ML estimates for real and hypothetical materials.

| formula | theory | remark | work of separation [J/m²] |
|---|---|---|---|
| Ti-terminated CaTiO3(010) (orthorhombic perovskite type)–Ag(001) interface | ML-r2SCAN+rVV10 | this method failed a lab check | 0.88 |
| V2O5(001) (shcherbinaite type)–Ru(0001) interface | ML-r2SCAN+rVV10 | this method failed a lab check | 1.36 |
| TiSi2(010) (C49 structure)–Ba(110) interface | ML-r2SCAN+rVV10 | this method failed a lab check | 1.76 |
| YVO4(100) (zircon type)–Pb(111) interface | ML-r2SCAN+rVV10 | this method failed a lab check | 0.40 |